Predictions of a model fitted to DFT.

- monoclinic FrTl₂AuO₂ [C2/c, No. 15]: ML-r2SCAN shifted to the HSE06 gap refractive index n in the crystallographic c direction at λ = 589 nm 2.60
- Cs4Br3Cl [Cmmm]: ML-r2SCAN shifted to the HSE06 gap + spin-orbit coupling refractive index n in the crystallographic c direction at λ = 589 nm 1.62